Estimated by a model fitted to DFT

At the ML-predicted r2SCAN+rVV10 level, WTe₂ (001) on SrZn₂P₂ (0001) (remark: this method failed a lab check: work of separation) shows a W_sep of 0.39 J/m².